{"formula": "β-Ga₁.₂₅Al₀.₇₅O₃/β-Al₁.₂₅In₀.₅Ga₀.₂₅O₃ heterostructure, (2̄01) orientation, at the in-plane lattice constant of β-Al₀.₂₅Ga₁.₇₅O₃", "xc": "an ML model of a dielectric-dependent hybrid with spin–orbit coupling", "remark": "this method failed a lab check", "valence band step from β-Al₁.₂₅In₀.₅Ga₀.₂₅O₃ to β-Al₀.₇₅Ga₁.₂₅O₃ [eV]": -0.24}
{"formula": "Ca₀.₅Ba₀.₅TiO₃/K₀.₅Na₀.₅Ta₀.₂₅Nb₀.₇₅O₃ heterostructure, (001) orientation, at the in-plane lattice constant of LaGaO₃", "xc": "an ML model of a dielectric-dependent hybrid with spin–orbit coupling", "remark": "this method failed a lab check", "valence band step from K₀.₅Na₀.₅Ta₀.₂₅Nb₀.₇₅O₃ to Ba₀.₅Ca₀.₅TiO₃ [eV]": 0.28}
{"formula": "LaY₀.₅Al₀.₅O₃/PbZrO₃ heterostructure, (001) orientation, at the in-plane lattice constant of Ba₀.₅Pb₀.₅Sn₀.₅Ti₀.₅O₃", "xc": "an ML model of a dielectric-dependent hybrid with spin–orbit coupling", "remark": "this method failed a lab check", "valence band step from PbZrO₃ to LaAl₀.₅Y₀.₅O₃ [eV]": -0.84}
{"formula": "KSb₀.₅Ta₀.₅O₃/CaSnO₃ heterostructure, (001) orientation, at the in-plane lattice constant of GdScO₃", "xc": "an ML model of a dielectric-dependent hybrid with spin–orbit coupling", "remark": "this method failed a lab check", "valence band step from CaSnO₃ to KTa₀.₅Sb₀.₅O₃ [eV]": 0.20}
{"formula": "β-Ga₁.₂₅Al₀.₇₅O₃/β-Ga₀.₅Al₁.₅O₃ heterostructure, (2̄01) orientation, at the in-plane lattice constant of β-Ga₂O₃", "xc": "an ML model of a dielectric-dependent hybrid with spin–orbit coupling", "remark": "this method failed a lab check", "valence band step from β-Al₁.₅Ga₀.₅O₃ to β-Al₀.₇₅Ga₁.₂₅O₃ [eV]": 0.25}
{"formula": "Ba₀.₅Pb₀.₅Ti₀.₇₅Ge₀.₂₅O₃/KNbO₃ heterostructure, (001) orientation, at the in-plane lattice constant of KNb₀.₂₅Sb₀.₇₅O₃", "xc": "an ML model of a dielectric-dependent hybrid with spin–orbit coupling", "remark": "this method failed a lab check", "valence band step from KNbO₃ to Ba₀.₅Pb₀.₅Ti₀.₇₅Ge₀.₂₅O₃ [eV]": 0.69}
{"formula": "Ba₀.₅Pb₀.₅Hf₀.₅Ti₀.₅O₃/SrHfO₃ heterostructure, (001) orientation, at the in-plane lattice constant of SrHf₀.₇₅Ti₀.₂₅O₃", "xc": "an ML model of a dielectric-dependent hybrid with spin–orbit coupling", "remark": "this method failed a lab check", "valence band step from SrHfO₃ to Ba₀.₅Pb₀.₅Hf₀.₅Ti₀.₅O₃ [eV]": 1.02}
{"formula": "BiGaO₃/AgNbO₃ heterostructure, (001) orientation, at the in-plane lattice constant of AgNbO₃", "xc": "an ML model of a dielectric-dependent hybrid with spin–orbit coupling", "remark": "this method failed a lab check", "valence band step from AgNbO₃ to BiGaO₃ [eV]": 0.01}
{"formula": "β-Ga₂O₃/β-AlGa₀.₇₅In₀.₂₅O₃ heterostructure, (2̄01) orientation, at the in-plane lattice constant of β-Al₁.₅Ga₀.₅O₃", "xc": "an ML model of a dielectric-dependent hybrid with spin–orbit coupling", "remark": "this method failed a lab check", "valence band step from β-AlIn₀.₂₅Ga₀.₇₅O₃ to β-Ga₂O₃ [eV]": -0.01}
{"formula": "β-Al₀.₂₅In₀.₂₅Ga₁.₅O₃/β-AlGaO₃ heterostructure, (2̄01) orientation, at the in-plane lattice constant of β-Al₀.₇₅Ga₁.₂₅O₃", "xc": "an ML model of a dielectric-dependent hybrid with spin–orbit coupling", "remark": "this method failed a lab check", "valence band step from β-AlGaO₃ to β-Al₀.₂₅In₀.₂₅Ga₁.₅O₃ [eV]": 0.39}
{"formula": "SrSnO₃/NaSb₀.₂₅Nb₀.₇₅O₃ heterostructure, (001) orientation, at the in-plane lattice constant of GdScO₃", "xc": "an ML model of a dielectric-dependent hybrid with spin–orbit coupling", "remark": "this method failed a lab check", "valence band step from NaNb₀.₇₅Sb₀.₂₅O₃ to SrSnO₃ [eV]": -0.47}
{"formula": "SrGeO₃/CaSnO₃ heterostructure, (001) orientation, at the in-plane lattice constant of PbTiO₃", "xc": "an ML model of a dielectric-dependent hybrid with spin–orbit coupling", "remark": "this method failed a lab check", "valence band step from CaSnO₃ to SrGeO₃ [eV]": 0.83}
{"formula": "Y₀.₅La₀.₅InO₃/SrHf₀.₅Zr₀.₅O₃ heterostructure, (001) orientation, at the in-plane lattice constant of SrHf₀.₅Ti₀.₅O₃", "xc": "an ML model of a dielectric-dependent hybrid with spin–orbit coupling", "remark": "this method failed a lab check", "valence band step from SrZr₀.₅Hf₀.₅O₃ to La₀.₅Y₀.₅InO₃ [eV]": 0.69}
{"formula": "YSc₀.₅Al₀.₅O₃/KSb₀.₅Nb₀.₅O₃ heterostructure, (001) orientation, at the in-plane lattice constant of KTaO₃", "xc": "an ML model of a dielectric-dependent hybrid with spin–orbit coupling", "remark": "this method failed a lab check", "valence band step from KNb₀.₅Sb₀.₅O₃ to YAl₀.₅Sc₀.₅O₃ [eV]": 0.18}
{"formula": "β-Ga₁.₇₅In₀.₂₅O₃/β-Ga₁.₅In₀.₅O₃ heterostructure, (001) orientation, at the in-plane lattice constant of β-Al₀.₂₅Ga₁.₇₅O₃", "xc": "an ML model of a dielectric-dependent hybrid with spin–orbit coupling", "remark": "this method failed a lab check", "valence band step from β-In₀.₅Ga₁.₅O₃ to β-In₀.₂₅Ga₁.₇₅O₃ [eV]": -0.13}
{"formula": "β-Al1.5Ga0.5O3/β-Al1.5In0.5O3 on β-AlGaO3(−201)", "xc": "an ML model of a dielectric-dependent hybrid with spin–orbit coupling", "remark": "this method failed a lab check", "valence band step from β-Al₁.₅In₀.₅O₃ to β-Al₁.₅Ga₀.₅O₃ [eV]": -0.43}
{"formula": "PbTiO₃/Ba₀.₅Sr₀.₅Hf₀.₂₅Ti₀.₇₅O₃ heterostructure, (001) orientation, at the in-plane lattice constant of Ba₀.₅Pb₀.₅TiO₃", "xc": "an ML model of a dielectric-dependent hybrid with spin–orbit coupling", "remark": "this method failed a lab check", "valence band step from Ba₀.₅Sr₀.₅Hf₀.₂₅Ti₀.₇₅O₃ to PbTiO₃ [eV]": 1.05}
{"formula": "β-Ga₀.₇₅Al₁.₂₅O₃/β-Ga₁.₅Al₀.₅O₃ heterostructure, (2̄01) orientation, at the in-plane lattice constant of β-Al₀.₅In₀.₅GaO₃", "xc": "an ML model of a dielectric-dependent hybrid with spin–orbit coupling", "remark": "this method failed a lab check", "valence band step from β-Al₀.₅Ga₁.₅O₃ to β-Al₁.₂₅Ga₀.₇₅O₃ [eV]": -0.24}
{"formula": "K0.5Na0.5Ta0.5Sb0.5O3/Ba0.5Sr0.5TiO3 on LaScO3(001)", "xc": "an ML model of a dielectric-dependent hybrid with spin–orbit coupling", "remark": "this method failed a lab check", "valence band step from Ba₀.₅Sr₀.₅TiO₃ to K₀.₅Na₀.₅Ta₀.₅Sb₀.₅O₃ [eV]": -0.69}
{"formula": "KSbS₃/YLu₀.₂₅Ga₀.₇₅O₃ heterostructure, (001) orientation, at the in-plane lattice constant of LaGaO₃", "xc": "an ML model of a dielectric-dependent hybrid with spin–orbit coupling", "remark": "this method failed a lab check", "valence band step from YGa₀.₇₅Lu₀.₂₅O₃ to KSbS₃ [eV]": -0.21}
{"formula": "β-Ga₂O₃/β-AlGaO₃ heterostructure, (010) orientation, at the in-plane lattice constant of β-In₀.₂₅Ga₁.₇₅O₃", "xc": "an ML model of a dielectric-dependent hybrid with spin–orbit coupling", "remark": "this method failed a lab check", "valence band step from β-AlGaO₃ to β-Ga₂O₃ [eV]": 0.02}
{"formula": "SrZrO₃/Bi₀.₅La₀.₅InO₃ heterostructure, (001) orientation, at the in-plane lattice constant of NdGaO₃", "xc": "an ML model of a dielectric-dependent hybrid with spin–orbit coupling", "remark": "this method failed a lab check", "valence band step from La₀.₅Bi₀.₅InO₃ to SrZrO₃ [eV]": -1.23}
{"formula": "BaSnO₃/La₀.₅Bi₀.₅In₀.₅Y₀.₅O₃ heterostructure, (001) orientation, at the in-plane lattice constant of Ba₀.₅Ca₀.₅ZrO₃", "xc": "an ML model of a dielectric-dependent hybrid with spin–orbit coupling", "remark": "this method failed a lab check", "valence band step from La₀.₅Bi₀.₅In₀.₅Y₀.₅O₃ to BaSnO₃ [eV]": -1.31}
{"formula": "KNb₀.₇₅Ta₀.₂₅O₃/PbHf₀.₅Zr₀.₅O₃ heterostructure, (001) orientation, at the in-plane lattice constant of KNbO₃", "xc": "an ML model of a dielectric-dependent hybrid with spin–orbit coupling", "remark": "this method failed a lab check", "valence band step from PbZr₀.₅Hf₀.₅O₃ to KTa₀.₂₅Nb₀.₇₅O₃ [eV]": -0.77}
{"formula": "CaSnO₃/SrSnO₃ heterostructure, (001) orientation, at the in-plane lattice constant of AgNbO₃", "xc": "an ML model of a dielectric-dependent hybrid with spin–orbit coupling", "remark": "this method failed a lab check", "valence band step from SrSnO₃ to CaSnO₃ [eV]": -0.04}
{"formula": "SrTi₀.₇₅Sn₀.₂₅O₃/KTaO₃ heterostructure, (001) orientation, at the in-plane lattice constant of NaNbO₃", "xc": "an ML model of a dielectric-dependent hybrid with spin–orbit coupling", "remark": "this method failed a lab check", "valence band step from KTaO₃ to SrSn₀.₂₅Ti₀.₇₅O₃ [eV]": 0.25}
{"formula": "CaZrO₃/Pb₀.₅Sr₀.₅SnO₃ heterostructure, (001) orientation, at the in-plane lattice constant of Y₀.₅Bi₀.₅Ga₀.₂₅Lu₀.₇₅O₃", "xc": "an ML model of a dielectric-dependent hybrid with spin–orbit coupling", "remark": "this method failed a lab check", "valence band step from Sr₀.₅Pb₀.₅SnO₃ to CaZrO₃ [eV]": -0.89}
{"formula": "β-Ga₁.₅Al₀.₅O₃/β-Al₁.₂₅In₀.₅Ga₀.₂₅O₃ heterostructure, (2̄01) orientation, at the in-plane lattice constant of β-Al₁.₂₅In₀.₅Ga₀.₂₅O₃", "xc": "an ML model of a dielectric-dependent hybrid with spin–orbit coupling", "remark": "this method failed a lab check", "valence band step from β-Al₁.₂₅In₀.₅Ga₀.₂₅O₃ to β-Al₀.₅Ga₁.₅O₃ [eV]": -0.05}
{"formula": "K₀.₅Na₀.₅Ta₀.₂₅Nb₀.₇₅O₃/KTaO₃ heterostructure, (001) orientation, at the in-plane lattice constant of LaScO₃", "xc": "an ML model of a dielectric-dependent hybrid with spin–orbit coupling", "remark": "this method failed a lab check", "valence band step from KTaO₃ to K₀.₅Na₀.₅Ta₀.₂₅Nb₀.₇₅O₃ [eV]": 0.19}
{"formula": "LaSc₀.₅Al₀.₅O₃/YScO₃ heterostructure, (001) orientation, at the in-plane lattice constant of SrHfO₃", "xc": "an ML model of a dielectric-dependent hybrid with spin–orbit coupling", "remark": "this method failed a lab check", "valence band step from YScO₃ to LaAl₀.₅Sc₀.₅O₃ [eV]": -0.07}
{"formula": "LaLu₀.₇₅In₀.₂₅O₃/Ca₀.₅Ba₀.₅GeO₃ heterostructure, (001) orientation, at the in-plane lattice constant of LaScO₃", "xc": "an ML model of a dielectric-dependent hybrid with spin–orbit coupling", "remark": "this method failed a lab check", "valence band step from Ba₀.₅Ca₀.₅GeO₃ to LaIn₀.₂₅Lu₀.₇₅O₃ [eV]": 0.34}
{"formula": "β-AlGaO3/β-In0.25Ga1.75O3 on β-In0.25Ga1.75O3(−201)", "xc": "an ML model of a dielectric-dependent hybrid with spin–orbit coupling", "remark": "this method failed a lab check", "valence band step from β-In₀.₂₅Ga₁.₇₅O₃ to β-AlGaO₃ [eV]": -0.21}